Predictions of a model fitted to DFT for possibly hypothetical materials

When β-Al1.25Ga0.75O3/β-Al0.5In0.25Ga1.25O3 on β-Ga2O3(001) is calculated with an ML model of a dielectric-dependent hybrid+SOC (remark: this method failed a lab check), the conduction band offset (β-Al0.5In0.25Ga1.25O3 relative to β-Al1.25Ga0.75O3) is -0.91 eV. When the junction between β-Al0.5In0.5GaO3 and β-Al0.25In0.25Ga1.5O3 (substrate: β-Al0.5In0.25Ga1.25O3(010)) is calculated with an ML model of a dielectric-dependent hybrid+SOC (remark: this method failed a lab check), the conduction band offset (β-Al0.25In0.25Ga1.5O3 relative to β-Al0.5In0.5GaO3) is 0.09 eV.